Within ML-DFT-r2SCAN, NaCaCoH6 (F-43m) is found to have an estimated electronic band gap of 2.57 eV.
AlGa₆Er₂ (Amm2) was studied in ML-DFT-r2SCAN (remark: 4f levels left out), where its estimated electronic band gap equals 0.00 eV.
K3Sc(PO4)2 (P-3) was studied in ML-DFT-r2SCAN, where its estimated electronic band gap equals 5.11 eV.
InZn₅Te₆ (R3m) was studied in ML-DFT-r2SCAN, where its estimated electronic band gap equals 0.00 eV.
Within ML-DFT-r2SCAN, Ga₂Y₄P₂O₁₃ (P1̄) is found to have an estimated electronic band gap of 4.22 eV.
Within ML-r²SCAN+rVV10, Na9La3HgAs6Se18S2 (Pc) is found to have an estimated electronic band gap of 1.54 eV.
Within ML-DFT-r2SCAN, Bi₂Cu₄ScCs₃S₈ (C2/m) is found to have an estimated electronic band gap of 0.87 eV.
Within ML-DFT-r2SCAN, SnMgCaN₂ (Cmce) is found to have an estimated electronic band gap of 0.69 eV.
Within ML-DFT-r2SCAN, Ni₃Co₂Sc₃ (Cc) is found to have an estimated electronic band gap of 0.00 eV.
Sn₂Al₂SmBa (P3̄m1) was studied in ML-DFT-r2SCAN (remark: 4f levels left out), where its estimated electronic band gap equals 0.00 eV.
ordered AlGaTe₂.₂₅S₀.₇₅ (Cc) was studied in ML-DFT-r2SCAN, where its estimated electronic band gap equals 1.69 eV.
Within ML-DFT-r2SCAN, PbRhKH₆ (F4̄3m) is found to have an estimated electronic band gap of 2.23 eV.
Within ML-DFT-r2SCAN, BaLa₂Ge₂ (C2/m) is found to have an estimated electronic band gap of 0.00 eV.
Within ML-DFT-r2SCAN, CoNbBa (Imma) is found to have an estimated electronic band gap of 0.00 eV.
Within ML-DFT-r2SCAN, Rh₈V₃Nb₄Zr (P4̄3m) is found to have an estimated electronic band gap of 0.00 eV.
Within ML-DFT-r2SCAN, Rh₄In₄Al₁₂Gd₉La₃ (R3̄m) is found to have an estimated electronic band gap of 0.00 eV.